Calculated results with some random noise added

Sc2O3 (Ia-3), Al in interstitial configuration carrying total charge +3, bixbyite by approximate HSE06 → migration barrier (in all three dimensions) 1.66 eV
Al2O3 (C2/m), mobile interstitial Na in charge state +1, θ-phase by approximate r2SCAN → migration barrier (along [0 1 0]) 0.18 eV
SiGe, ordered as zinc blende (the real alloy is random), interstitial Ta atoms carrying total charge 0, unpaired electrons: 1 by approximate HSE06 (remark: If the spin changes on the way, to 3 unpaired electrons, the barrier in r2SCAN could be as low as 2.05 eV; If the spin changes on the way, to 3 unpaired electrons, the barrier in HSE06 could be as low as 2.01 eV) → migration enthalpy (in all three dimensions) 1.72 eV
HfSiO4 (I41/amd), migration of interstitial H, zircon-type, charge -1 by approximate HSE06 → hopping barrier for long-range diffusion (in all three dimensions) 0.33 eV
zinc-blende ZnSe, 0 state of the Ru interstitial, unpaired electrons: 2 by approximate HSE06 → migration barrier (in all three dimensions) 0.75 eV
WS2 (P63/mmc), Si_int, q = +2, bulk 2H by approximate HSE06 (remark: r2SCAN's barrier changed by -0.11 eV from the smaller supercell to the larger, so it may not be converged in the cell's size) → kinetic barrier to long-range diffusion (within the (0 0 1) plane) 1.4 eV
LaAlO3 (R-3c), Si atom at an interstitial site with charge +4, rhombohedral by approximate r2SCAN (remark: r2SCAN's barrier changed by +0.31 eV from the smaller supercell to the larger, so it may not be converged in the cell's size) → migration barrier (in all three dimensions) 0.73 eV
Y2O3, -2 state of Ge on the Y site paired with a Y vacancy, bixbyite by approximate r2SCAN → kinetic barrier to long-range diffusion (in all three dimensions) 2.2 eV
WSe2 (P63/mmc), vanadium migration by the interstitial mechanism, bulk 2H, charge +2, unpaired electrons: 3 by approximate r²SCAN (remark: r2SCAN's barrier changed by -0.15 eV from the smaller supercell to the larger, so it may not be converged in the cell's size; In r2SCAN, at the lowest form or the saddle, the supercell's whole layers have slid past each other by 0.3 Å, which one atom in a real crystal can't cause, so the real barrier may differ) → migration energy in the (0 0 1) plane 1.33 eV
BeO (P63mc), Pt_i in charge state +2, wurtzite by approximate r2SCAN → hopping barrier for long-range diffusion (in all three dimensions) 1.28 eV
GaSb, interstitial Mn [+2], zinc-blende, unpaired electrons: 5 by approximate HSE06 → migration enthalpy (in all three dimensions) 0.72 eV
Si (Fd-3m), diffusing Hf interstitials in charge state +1, diamond-cubic, unpaired electrons: 3 by approximate r2SCAN (remark: If the spin changes on the way, to 1 unpaired electrons, the barrier in r2SCAN could be as low as 2.18 eV; If the spin changes on the way, to 1 unpaired electrons, the barrier in HSE06 could be as low as 2.21 eV) → diffusion barrier (in all three dimensions) 2.41 eV
rutile GeO2, interstitial Cl carrying total charge +1 by approximate HSE06 → migration enthalpy (along [0 0 1]) 0.56 eV
anatase TiO2, P on interstitial sites with charge +5 by approximate HSE06 → rate-limiting migration barrier (in all three dimensions) 2.6 eV
Ni, Co on Ni moving with a neighbouring V_Ni, fcc by approximate r2SCAN → migration barrier (in all three dimensions) 1.24 eV
ZnO (P63mc), Ag migration by the interstitial mechanism, wurtzite, charge +1 by approximate r2SCAN → diffusion barrier (within the (0 0 1) plane) 0.04 eV
Ga2O3 (C2/m), diffusing Sb interstitials [+3], β-phase by approximate r2SCAN → diffusion barrier (along [0 1 0]) 0.43 eV